Surrogate-model predictions

Calculations on tungsten carbide (10-11) on top of lead chloride (101) with estimated r²SCAN+rVV10 (remark: this method failed a lab check: work of separation) yield an ideal work of separation (W_sep) of 1.55 J/m2.
Calculations on Co2MnGa(100) on top of Bi2MoO6(110) with estimated r²SCAN+rVV10 (remark: this method failed a lab check: work of separation) yield an ideal work of separation (W_sep) of 1.91 J/m2.
Calculations on platinum(111) on top of thallium indium disulfide (0001) with estimated r²SCAN+rVV10 (remark: this method failed a lab check: work of separation) yield an ideal work of separation (W_sep) of 1.17 J/m2.
With estimated r²SCAN+rVV10, we obtain for Pm-3m CsPbF3(110) on Fm-3m Ba2MgWO6(110) an ideal work of separation (W_sep) of 0.99 J/m2.
Calculations on hexagonal lanthanum(0001) on top of indium monotelluride (111) with estimated r²SCAN+rVV10 yield an ideal work of separation (W_sep) of 2.01 J/m2.
Calculations on BiGaO3(001) on top of Na2HgO2(001) with estimated r²SCAN+rVV10 yield an ideal work of separation (W_sep) of 0.4 J/m2.
With estimated r²SCAN+rVV10, we obtain for tungsten carbide (10-10) on top of boron arsenide (110) (remark: this method failed a lab check: work of separation) an ideal work of separation (W_sep) of 2.51 J/m2.
With estimated r²SCAN+rVV10, we obtain for lanthanum dihydride (111) on top of actinium dihydride (111) an ideal work of separation (W_sep) of 1.57 J/m2.